Estimated by a model fitted to DFT

When a vacant O site beside Fe in place of one Sn atom in rutile SnO2 is calculated with ML-HSE06 (remark: shallow levels aren't counted), the thermodynamic +3/+2 level above the valence band is 0.09 eV.